Within ML-DFT (r2SCAN), triclinic C₁₃H₁₂N₂O [P1̄, No. 2] is found to have a m_h* of 8 m_0.

Within ML-r2SCAN+rVV10, Mo(110) on a W-terminated W₂B(001) substrate (remark: this method failed a lab check) is found to have a work of interfacial separation per unit area of 6.0 J/m^2.

Within ML-hybrid DFT (HSE06), Cu4Si5O8 [I-4] is found to have an estimated band gap of 1.7 eV.

Within ML-r2SCAN+rVV10, Ni(001) on La2O3(0001) (A-type sesquioxide structure) (remark: this method failed a lab check) is found to have a work of interfacial separation per unit area of 1.5 J/m^2.

Within ML-DFT (r2SCAN), orthorhombic CaH₂SO₂F₄ [Pmn2₁, No. 31] is found to have a bulk modulus B_0 of 30 GPa.

Within ML-r2SCAN+rVV10, monoclinic TePo₄I (001) [C2/m, No. 12] is found to have a work function Φ of 5.0 eV.

Within ML-HSE06+SOC, a Si₀.₆₈₇₅Ge₀.₁₈₇₅Sn₀.₁₂₅/Al₀.₁₈₇₅Ga₀.₈₁₂₅As₀.₈₇₅P₀.₁₂₅ heterostructure on Ge(001) (remark: this method failed a lab check) is found to have a conduction band discontinuity ΔE_c (positive if higher in Al₀.₁₈₇₅Ga₀.₈₁₂₅As₀.₈₇₅P₀.₁₂₅) of 0.4 eV.

amorphous As78Ta15Sc7 oxide was studied in an ML model of a learned potential, where its mass density equals 4.2 g/cm3.

hexagonal PtAu₂ZrO₅ [P6₃/mcm, No. 193] was studied in ML-DFT (r2SCAN), where its m_e* equals 0.7 m_0.

the Cd(101̄0)/PtSe₂ monolayer contact was studied in ML-r2SCAN+rVV10 with HSE06 band edges (remark: this method failed a lab check), where its n-type Schottky barrier height equals 0.7 eV.

Within ML-DFT (r2SCAN), a dilute Be impurity in hexagonal zirconium [P6₃/mmc, No. 194] is found to have a heat of solution with respect to the pure elemental solute of 0.3 eV.

CaYTeSe [R3m] was studied in ML-r2SCAN+rVV10, where its ΔH_f equals -1.9 eV atom⁻¹.

Within ML-r2SCAN+rVV10, orthorhombic BaCaMgAs₂ [Cmc2₁, No. 36] (temperature: 300) is found to have an average LTC at 300 K excluding isotope scattering, from r2SCAN Boltzmann transport calculations of 2.6 W m⁻¹ K⁻¹.

CuTe2Se2 [C2/c] was studied in ML-DFT (r2SCAN), where its ΔH_f equals 0.0 eV atom⁻¹.

Within ML-hybrid DFT (HSE06), monoclinic La₃Y₄Te₈ [C2/m, No. 12] is found to have an estimated band gap of 0.0 eV.

Within ML-DFT (r2SCAN), the interface between RhTe and InGaAs₂(110) is found to have an interface energy per unit area of 0.4 J/m^2.

Within ML-r2SCAN+rVV10, monoclinic GeTeSe₄ [C2/m, No. 12] (remark: without LO-TO splitting) is found to have a top zone-centre optical mode of 262 cm-1.

rhombohedral Bi₂Te₂Se (0001) [R3̄m, No. 166] was studied in ML-r2SCAN+D4, where its ionization potential (IP) equals 5.5 eV.

Ni7Ru [I4/mmm] was studied in ML-DFT (r2SCAN), where its ρ(300 K) equals 8 uOhm cm.

TiAl(101) on a rutile-structured SiO₂(110) substrate was studied in ML-r2SCAN+rVV10 with HSE06 band edges, where its n-type Schottky barrier height equals 3.4 eV.

Within ML-r2SCAN, quasi-harmonic to first order, tetragonal Ti₃MnRu₄ [P4/mmm, No. 123] is found to have a direction-averaged linear expansion coefficient α_L(300 K) computed with the r2SCAN functional of 7 ppm/°C.

The (110) surface of La3AlO6 [Cmc21] was studied in ML-DFT (r2SCAN), where its ionization potential (IP) equals 4.8 eV.

Within ML-r2SCAN+rVV10, the BeS(110) [F4̄3m]/CdSnP₂(110) [I4̄2d] interface (remark: this method failed a lab check) is found to have an interface separation energy of 0.4 J/m^2.

Within ML-hybrid DFT (HSE06), amorphous As53La47 oxynitride with 34% N (remark: a learned potential made the glass) is found to have an estimated bandgap with tail states of 3.6 eV.